Approximate values from a learned model for known or invented materials (not first-principles results):

compound  symmetry  method  result
Mn4TeSe3  Pm, monoclinic  ML-HSE06 hybrid DFT  predicted band gap 2.08 eV
(010) Ca3Sn2O7 surface  Cmc2_1, orthorhombic  an ML model of the study of adsorption in HSE06+D4 (starting from r2SCAN+rVV10's structures)  adsorption energy of H by HSE06+D4 -0.09 eV